Formula & Symmetry & Case & Method & Remark & Result \\
\hline
cubic LuN (100)/orthorhombic Bi$_2$O$_2$S (110) interface & - & - & ML-r2SCAN+rVV10 with HSE06 band edges & - & valence offset (film less substrate) 0.97 eV \\
C22H16F6O2S2 & P-1 & - & ML-r2SCAN+rVV10 & without LO-TO splitting & highest zone-center phonon frequency 3025 cm-1 \\
MoHf/HfSiO$_4$ gate stack & - & - & ML-r²SCAN & a learned potential made the glass & unrelaxed work of separation 2.61 J/m² \\
BiAt$_3$ & C2 & temperature: 300 & ML-r2SCAN+rVV10 & - & mean lattice thermal conductivity with one isotope of each element at 300 K by the Boltzmann equation in r2SCAN 0.42 W/(m K) \\
Eu contact to BAs (001) & - & - & ML-r²SCAN & - & interface energy -2.41 J/m² \\
Cs2Rb2Sb2O5 & Cm & (11-2) surface & ML-RPBE & - & adsorption energy of CH3 by RPBE 1.22 eV \\
Cu$_2$Y$_2$Sr$_2$Se$_4$SO & P$\bar{1}$ & - & ML-r2SCAN and r2SCAN+rVV10 & - & electronic permittivity 6.61 \\
SrSn$_{0.5}$Ge$_{0.5}$O$_3$/SrHfO$_3$ on a (001) SrTiO$_3$ substrate & - & - & an ML model of a dielectric-dependent hybrid + SOC & this method failed a lab check & hole barrier from the first layer into the second 0.02 eV \\
KNbO3/BiGa0.5Y0.5O3 on NdScO3(001) & - & - & an ML model of a dielectric-dependent hybrid + SOC & this method failed a lab check & hole barrier from the first layer into the second -0.67 eV \\
Zn$_6$VO$_{16}$P$_3$ & P1 & W incorporated on the vanadium sublattice & an ML model of the study of a defect (r2SCAN, against HSE06's band edges) & further charges may be stable & defect's formation energy in mid-gap, under the growth that favours it 0.30 eV \\
In$_{13}$Sn$_6$Ge$_{15}$Se$_{66}$ glass & - & - & ML-r2SCAN with HSE06's shift & a learned potential made the glass; this method failed a lab check & predicted Tauc gap 1.39 eV \\
VO$_2$F (vanadium dioxyfluoride) & P4/n & (001) surface & ML-r2SCAN+rVV10 & - & surface energy 0.18 J/m2 \\
Be$_2$PtHf$_5$ & R3m & - & ML-r²SCAN & - & bulk modulus 128 GPa \\
Cu$_3$Na$_2$Si$_4$O$_{12}$ & P$\bar{1}$ & - & ML-r2SCAN and HSE06 & - & static dielectric constant 6.45 \\
Imma SiB3(010) on Pm-3m BaSnO3(110) & - & - & ML-r2SCAN+rVV10 with HSE06 band edges & - & valence offset (film less substrate) 2.13 eV \\
Fe$_5$La$_2$C$_4$ & Fmmm & (101) surface & ML-r²SCAN & - & surface energy 1.56 J/m2 \\
BiSnLa$_6$ & P4/mmm & - & ML-r²SCAN & - & plasma frequency 3.77 eV \\
In$_{0.4375}$Ga$_{0.5625}$As$_{0.5625}$P$_{0.4375}$/Zn$_{0.875}$Cd$_{0.125}$Se on a (110) ZnS$_{0.3125}$Te$_{0.6875}$ substrate & - & - & ML-HSE06 + SOC & this method failed a lab check & electron barrier from the first layer into the second 0.23 eV \\
AlScCO & P6$_3$mc & N incorporated on the O sublattice & ML-HSE06 & further charges may be stable & transition level above valence band (0/-1) 0.07 eV \\
Y$_{0.5}$Bi$_{0.5}$ScO$_3$/PbTiO$_3$ on a (001) SrTiO$_3$ substrate & - & - & an ML model of a dielectric-dependent hybrid + SOC & this method failed a lab check & hole barrier from the first layer into the second -0.08 eV \\
BaF$_2$ (110)/Co (0001) interface & - & - & ML-r2SCAN+rVV10 & this method failed a lab check & work of separation 0.45 J/m² \\
LaGa0.75Sc0.25O3/SrSnO3 on AgNbO3(001) & - & - & an ML model of a dielectric-dependent hybrid + SOC & this method failed a lab check & electron barrier from the first layer into the second -2.58 eV \\
orthorhombic Co$_2$Si (001)/monoclinic CoGe (001) stack, coincidence cell 3 & - & - & ML-r2SCAN+rVV10 & this method failed a lab check & work of separation 4.11 J/m² \\
Cd$_3$TeS$_2$ & Fdd2 & I incorporated on the S sublattice & ML-r2SCAN with HSE06 band edges & further charges may be stable & transition level above valence band (+1/0) 1.69 eV \\
baryte (barium sulfate) & - & (001) surface & ML-r²SCAN & - & ionization energy 7.06 eV \\
β-Al$_{0.5}$Ga$_{1.5}$O$_3$/β-Al$_{1.25}$Ga$_{0.75}$O$_3$ on a (010) β-Al$_{0.75}$In$_{0.5}$Ga$_{0.75}$O$_3$ substrate & - & - & an ML model of a dielectric-dependent hybrid + SOC & this method failed a lab check & electron barrier from the first layer into the second 0.77 eV \\
Ir (iridium) & Fm$\bar{3}$m & dilute-limit Ta incorporation & ML-r²SCAN & - & heat of solution from its element -2.35 eV \\
Ni$_{55}$C$_9$H$_{36}$ glass (1.956 g/cm3) & - & - & ML-r2SCAN+rVV10 & a learned potential made the glass & formation energy 0.18 eV/atom \\
52.3K$_2$O·43.8SiO$_2$·3.9Al$_2$O$_3$ glass & - & - & ML-r²SCAN & a learned potential made the glass & formation energy -2.54 eV/atom \\
Pt$_2$CuSe$_4$ & Fd$\bar{3}$m & - & ML-HSE06 & - & predicted band gap 0.00 eV \\
W$_2$TiO$_8$ & C2/m & - & ML-r2SCAN+rVV10 & - & mean lattice thermal conductivity with one isotope of each element at 300 K by the Boltzmann equation in r2SCAN 4.1 W/(m K) \\
Ba2La2Ge3 & Cmcm & - & ML-r²SCAN & - & shear modulus 22.8 GPa \\